{"compound": "NaCaP", "space_group": "Imm2", "method": "ML-LAK", "E_f [eV per atom]": -0.9}
{"compound": "VFeSb(100)/CuInTe2(001)", "method": "ML-r2SCAN+rVV10 with HSE06 band edges", "valence band offset E_v(VFeSb) − E_v(CuInTe2) [eV]": -0.5}
{"compound": "Se2VAl", "space_group": "Pmm2, orthorhombic", "system": "(103) slab", "method": "ML-DFT-r2SCAN", "fluorine adsorption energy calculated with the r²SCAN functional [eV]": -1.9}
{"compound": "RuPtGa", "space_group": "P4/nmm, tetragonal", "method": "ML-DFT-r2SCAN", "estimated band gap E_g [eV]": 0.0}
{"compound": "Fm-3m Cs2PbCl6(111) on Fm-3m Cs2ZrCl6(110), fit 2", "method": "ML-r2SCAN+rVV10", "remark": "this method failed a lab check", "separation work [J m⁻²]": 0.3}
{"compound": "Cs2MoSe4", "space_group": "Pm, monoclinic", "method": "ML-DFT-r2SCAN", "compression modulus [GPa]": 12}
{"compound": "Hf3Pd4Si4", "space_group": "Pmn21, orthorhombic", "system": "(111) slab", "method": "ML-DFT-r2SCAN", "surface energy per unit area [J m⁻²]": 1.9}
{"compound": "Ca2NiPd2", "space_group": "Im-3m, cubic", "method": "ML-DFT-r2SCAN", "G-modulus [GPa]": 30}
{"compound": "Y4Ru2Pt", "space_group": "R-3m, rhombohedral", "method": "ML-DFT-r2SCAN", "E_f [eV per atom]": -0.6}
{"compound": "Rb2V2S9", "space_group": "R3", "method": "ML-r2SCAN+rVV10", "G-modulus [GPa]": 9}
{"compound": "Si0.34375Ge0.65625/Al0.3125Ga0.6875As (substrate: Ge(110))", "method": "ML-HSE06 + spin-orbit coupling", "remark": "this method failed a lab check", "conduction band offset E_c(Al0.3125Ga0.6875As) − E_c(Si0.34375Ge0.65625) [eV]": 0.3}
{"compound": "Sr3Cr on amorphous ZrO2 with 2 O/nm² between them", "method": "ML-DFT-r2SCAN", "remark": "a learned potential made the glass", "rigid work of separation [J m⁻²]": 3.4}
{"compound": "WSi2(110)–1L-ZrS3 interface", "method": "ML-r2SCAN+rVV10", "unrelaxed W_sep [J m⁻²]": 1.8}
{"compound": "Zr3Se5", "space_group": "Fddd", "method": "ML-r2SCAN+rVV10", "Drude plasma energy ħΩ_p [eV]": 3.0}
{"compound": "TiO2", "space_group": "P42/mnm, tetragonal", "system": "(100) slab", "method": "ML-DFT-r2SCAN", "valence band maximum below the vacuum level [eV]": 7.8}
{"compound": "2L-As2O3", "method": "ML-r2SCAN+rVV10", "remark": "this method failed a lab check", "interfacial work of separation [J m⁻²]": 0.28}